Estimates, from a fitted model

Table. ML-estimated highest optical phonon frequency [wavenumbers].
TmRu2Au | 230
KGaNiWO6 | 928
Ba₀.₉₆Sr₀.₀₄Y₂CuO₅ (Immm) | 696
KSbCl6 (R-3) | 339
SnS0.11Se0.89 (Pnma) | 224
Mg₇O₁₂Y | 777
CsSeS₄ (P2/c) | 487
AlAs₀.₈₅Sb₀.₁₅ | 384
BaY₂Fe₂Sb₂P₂ | 349
ZnCS₃ | 1179
Ag₀.₃Ge₀.₇ | 231
KZn₂AuC₂O₈ | 1504
CaCu3Ti4S12 | 393
YNiS3 | 368
Tl₃FeBi₂Te₄Se₂ | 183
YbGeBS₄ | 740
KSi6C4SeN13 | 2002
LaGe₂P₂ | 340
FeMoAsO₇ | 1036
Mo₅P₁.₄O₁.₆ | 559
F₂ | 1108
Na₀.₀₆CrAg₀.₉₄P₂S₆ | 639
Cs₆Rb₁₂Cd₃Sb₂P₆ | 275
Pb₀.₄Sb₀.₃₉₆P₀.₀₀₄Al₀.₂Te | 200
Cs₄CoWC₈N₈F₃ | 1963
Si0.9Al0.1O1.984H0.019 | 1242
Cs2NaO(CN)6 | 2415
H6Mg2Sr | 1477
PdS2Br | 454
LuPO3 | 991
TaSnAs | 254
BaMgNd₂O₅ (Immm) | 636